Output of a DFT surrogate for materials that may not exist (not calculations):

We ran ML-r2SCAN meta-GGA on intermetallic CaAuFe<sub>4</sub> (space group Cmcm) and found that its elastic constant (C11) is 151 GPa. We ran ML-r2SCAN+rVV10 on ZnAlS2 (space group C2/c) and found that its distance to the next valence band is 0.836 eV. We ran ML-r2SCAN+rVV10 on KPrCdTe3 (space group Cmcm) and found that its vibrational free energy (50 K) is 15.7 meV/atom. We ran ML-r2SCAN meta-GGA on La3CoSiS7 (space group P63) and found that its universal anisotropy index is 0.102.